compound & space group & method & remark & predicted energy gap including spin-orbit interaction [eV] \\
\hline
Zr3ZnIn3Rh & P3 & ML-r2SCAN & - & 0.00 \\
ZrW(PO4)2 & P21/m & ML-r2SCAN+U & - & 1.96 \\
Sm3O4F & R-3m & ML-r2SCAN & 4f levels left out & 4.60 \\
Mg21Sc3Cu8Ni16 & C2 & ML-r2SCAN & - & 0.00 \\
BeZnSn2As4 & I-42m & ML-r2SCAN & - & 0.36 \\
BiCl3 & Cmcm & ML-HSE06 & - & 3.14 \\
Y9Sc3Cr2Pt4W6 & P1 & ML-r2SCAN & - & 0.00 \\
Tl2Li2SnTe4 & Ibam & ML-HSE06 & - & 0.83 \\